SiS (Pmma), at 300 K by ML-r2SCAN+rVV10 => isotopically pure lattice thermal conductivity 16.1 W/(m K)
AgInO2 (R-3m), at 300 K by ML-r2SCAN => isotopically pure lattice thermal conductivity 21.6 W/(m K)
RbTaTeO6 (P-31c), at 300 K by ML-r2SCAN => isotopically pure lattice thermal conductivity 3.17 W/(m K)
Zn9Sn2Sb4TeP12 (P-1), at 300 K by ML-r2SCAN+rVV10 => isotopically pure lattice thermal conductivity 7.3 W/(m K)
CsMgAs (P4/nmm), temperature: 300 by ML-r2SCAN => mean lattice thermal conductivity with one isotope of each element at 300 K by the Boltzmann equation in r2SCAN 2.72 W/(m K)
In5SnAsSe7 (Pmn2_1), at 300 K by ML-r2SCAN+rVV10 => isotopically pure lattice thermal conductivity 1.01 W/(m K)
Zr4TeW4Se12S3 (P-1), temperature: 300 by ML-r2SCAN+rVV10 => mean lattice thermal conductivity with one isotope of each element at 300 K by the Boltzmann equation in r2SCAN 13.6 W/(m K)
RbY3Zr2O9 (P2_1/m) by ML-r2SCAN => mean lattice thermal conductivity with one isotope of each element at 300 K by the Boltzmann equation in r2SCAN 4.6 W/(m K)
Ag4Bi3IrS2O6 (P-3m1), at 300 K by ML-r2SCAN => isotopically pure lattice thermal conductivity 1.19 W/(m K)
BaSr3Si4O12 (C2), at 300 K by ML-r2SCAN => isotopically pure lattice thermal conductivity 1.78 W/(m K)
Ba2YO3Br (R3m), at 300 K by ML-r2SCAN => isotopically pure lattice thermal conductivity 3.3 W/(m K)
LaSc2Bi3Se9 (Pnma) by ML-r2SCAN+rVV10 => mean lattice thermal conductivity with one isotope of each element at 300 K by the Boltzmann equation in r2SCAN 0.84 W/(m K)